Surrogate-model predictions

With ML-predicted HSE, we obtain for a zinc–nitrogen defect pair (Zn_{C}–N_{C}) in 4H-silicon carbide (space group No. 186) a binding energy (N_{C} (q = +1) + Zn_{C} (q = -1) → (N_{C}-Zn_{C}) (q = 0), positive if bound) of 0.89 eV.
Calculations on a nitrogen–hafnium defect pair (N_{i}–Hf_{La}) in A-lanthana with ML-estimated HSE yield a binding energy (neutral pair from neutral constituents, positive if bound) of 2.97 eV.